Compound & Space group & System & Method & Remark & Result \\
\hline
glassy Sn$_{0.19}$Sb$_{0.03}$Se$_{0.78}$ & - & - & ML-r²SCAN with HSE06's shift & a learned potential made the glass; this method failed a lab check & estimated Tauc band gap 1.22 eV \\
NaLi5MgTe4 & P21/m & (011) surface & ML-RPBE & - & E$_{ads}$(H) from RPBE 1.38 eV \\